amorphous Ta90La10 oxide / ML-r²SCAN+rVV10 (remark: a learned potential made the glass) / modulus of elasticity in tension: 88 GPa
non-crystalline Zr0.09Sb0.1Te0.74Se0.07 / ML-r²SCAN+rVV10 (remark: a learned potential made the glass) / modulus of elasticity in tension: 21.0 GPa
non-crystalline Ga0.34Ge0.24Si0.07Se0.35 / ML-r²SCAN+rVV10 (remark: a learned potential made the glass) / modulus of elasticity in tension: 58 GPa
non-crystalline hafnium zirconium silicon oxynitride (Zr/(Hf+Zr+Si) = 0.2, Si/(Hf+Zr+Si) = 0.14, N/(N+O) = 0.28) / ML-r²SCAN+rVV10 (remark: a learned potential made the glass) / modulus of elasticity in tension: 150 GPa
non-crystalline Al0.5Ta0.36P0.14O2 / ML-r²SCAN+rVV10 (remark: a learned potential made the glass) / modulus of elasticity in tension: 97 GPa
non-crystalline Ga0.47Zn0.34In0.19O1.33 / ML-r²SCAN+rVV10 (remark: a learned potential made the glass) / modulus of elasticity in tension: 103 GPa
a-Zr0.63Lu0.37 / ML-DFT (r2SCAN) (remark: a learned potential made the glass; the modulus is about 15% above a fully relaxed glass's) / modulus of elasticity in tension: 59 GPa
amorphous As44Ge42Zr14 / ML-r²SCAN+rVV10 (remark: a learned potential made the glass) / modulus of elasticity in tension: 62 GPa
non-crystalline W0.52B0.38N0.1 / ML-DFT (r2SCAN) (remark: a learned potential made the glass; the modulus is about 15% above a fully relaxed glass's) / modulus of elasticity in tension: 294 GPa
a-Fe0.55Co0.32B0.13 / ML-DFT (r2SCAN) (remark: a learned potential made the glass; the modulus is about 15% above a fully relaxed glass's) / modulus of elasticity in tension: 164 GPa
amorphous Si72K16B12 oxide / ML-r²SCAN+rVV10 (remark: a learned potential made the glass) / modulus of elasticity in tension: 43.9 GPa
non-crystalline In0.72Ga0.14Mg0.08Zn0.06O1.43 / ML-r²SCAN+rVV10 (remark: a learned potential made the glass) / modulus of elasticity in tension: 110 GPa
amorphous Al50La50 oxynitride with 55% N / ML-r²SCAN+rVV10 (remark: a learned potential made the glass) / modulus of elasticity in tension: 103 GPa
amorphous Al47Ge26Si23B4 oxide / ML-r²SCAN+rVV10 (remark: a learned potential made the glass) / modulus of elasticity in tension: 88 GPa
non-crystalline Ag0.29Ga0.04Ge0.05Te0.62 / ML-r²SCAN+rVV10 (remark: a learned potential made the glass) / modulus of elasticity in tension: 33.4 GPa
non-crystalline Ti0.33Zr0.28Hf0.25Y0.14O1.93 / ML-r²SCAN+rVV10 (remark: a learned potential made the glass) / modulus of elasticity in tension: 133 GPa
non-crystalline Sr0.47Si0.27Zr0.15Ta0.11O1.585 / ML-r²SCAN+rVV10 (remark: a learned potential made the glass) / modulus of elasticity in tension: 69 GPa
non-crystalline B0.94C0.06 (ρ = 2.349 g/cm³) / ML-r²SCAN+rVV10 (remark: a learned potential made the glass) / modulus of elasticity in tension: 340 GPa
non-crystalline Nb–C (40 at.% Nb and 60 at.% C, ρ = 2.670 g/cm³) / ML-r²SCAN+rVV10 (remark: a learned potential made the glass) / modulus of elasticity in tension: 296 GPa
non-crystalline Ge0.61As0.09Se0.18S0.12 / ML-r²SCAN+rVV10 (remark: a learned potential made the glass) / modulus of elasticity in tension: 49.6 GPa
non-crystalline Ge0.39Sb0.31S0.3 / ML-r²SCAN+rVV10 (remark: a learned potential made the glass) / modulus of elasticity in tension: 38.8 GPa
amorphous Nb95Y5 oxide / ML-r²SCAN+rVV10 (remark: a learned potential made the glass) / modulus of elasticity in tension: 66 GPa
non-crystalline Ag0.05Ge0.07Si0.88 / ML-r²SCAN+rVV10 (remark: a learned potential made the glass) / modulus of elasticity in tension: 99 GPa
non-crystalline hafnium aluminum oxynitride (Al/(Hf+Al) = 0.41, N/(N+O) = 0.34) / ML-r²SCAN+rVV10 (remark: a learned potential made the glass) / modulus of elasticity in tension: 166 GPa